Formula; Space group; System; Method; Remark; Result
B2BaO6Se; #150; -; ML-r2SCAN+U and HSE06; -; ε_s 11.1
RuTe7Se32; P1; -; ML-r2SCAN+rVV10; -; effective mass of electrons 1.66 m0
CGe2Mo2Y; #123; -; ML-HSE06; -; predicted band gap 0.00 eV
CoPd2Pt2; #139; (001) facet; ML-r2SCAN; -; surface energy per unit area 1.65 J/m^2
potassium tellurite (K2TeO3); #147; N_O center; ML-HSE06; further charges may be stable; E(−/0) - E_VBM 2.58 eV
Ba4CuO9Os2; #1; -; ML-r2SCAN; -; effective mass of electrons 8.6 m0
CSnTiV; #164; -; ML-PBEsol + spin-orbit coupling; -; bulk resistivity at room temperature 22.3 μΩ-cm
ZnGa2SiAs4; P2/c; (100) surface; ML-r2SCAN; -; surface energy per unit area 0.61 J/m^2
amorphous Sn–Sb–Te–S (12 at.% Sn, 44 at.% Sb, 15 at.% Te and 29 at.% S); -; -; ML-r2SCAN; a learned potential made the glass; static relative permittivity 38.2
hafnium titanate (HfTiO4); #18; (102) facet; ML-r2SCAN+rVV10; -; IP 7.54 eV
In0.625Ga0.375As/Al0.25Ga0.75As0.8125P0.1875 on InP(001); -; -; ML-HSE06 + spin-orbit coupling; this method failed a lab check; valence band discontinuity ΔE_v (positive if higher in the first layer) 0.03 eV
Ga5InN6; #156; -; ML-r2SCAN; -; bulk modulus K 185 GPa
SiSn3; #115; (102) facet; ML-r2SCAN+rVV10; -; surface energy per unit area 0.93 J/m^2
Ba3F10Hf; #63; Ni_Hf center; ML-HSE06; further charges may be stable; E(−/0) - E_VBM 2.40 eV
As2Na2V; #72; -; ML-r2SCAN; -; electronic contribution to the dielectric constant from r2SCAN 11.1
Sb2SeO2 (2L); -; -; ML-r2SCAN+rVV10; this method failed a lab check; reversible work of separation per unit interface area 0.377 J/m^2
BiCoLa2WY; #99; -; ML-r2SCAN; -; predicted band gap 0.00 eV
HfSn2; #64; -; ML-r2SCAN; -; shear modulus μ 46.9 GPa
barium tetragermanate (BaGe4O9); #188; Ge_i center; ML-r2SCAN with HSE06 band edges; further charges may be stable; E(−/0) - E_VBM 4.37 eV
CaHf4Mn2ZnSe12; Pm; neutral Ca vacancy, Ca-rich; ML-r2SCAN+rVV10; -; formation energy E_f 5.07 eV
Mo(110)/paratellurite-structured TeO2(100) interface; -; -; ML-r2SCAN+rVV10 with HSE06 band edges; -; n-type SBH 1.99 eV
AlAsO6Sn; #163; -; ML-r2SCAN and HSE06; -; ε_s 11.3
Co7Ni2; #75; -; ML-r2SCAN; -; heat of formation 0.02 eV atom⁻¹
SrLa2TiO6; P21/c; (001) surface, from the bulk band edges; ML-r2SCAN; -; IP 4.21 eV